Estimated by a model fitted to DFT

{"compound": "ZrB2 (10-11) [P6/mmm]/Th2N2Te (101) [I4/mmm]", "method": "ML-r2SCAN+rVV10", "remark": "this method failed a lab check: work of separation", "work of separation W_sep [J/m²]": 1.1}
{"compound": "La2BiO2 (103) [I4/mmm]/TiSi2 (001) [Fddd]", "method": "ML-r2SCAN+rVV10", "work of separation W_sep [J/m²]": 1.6}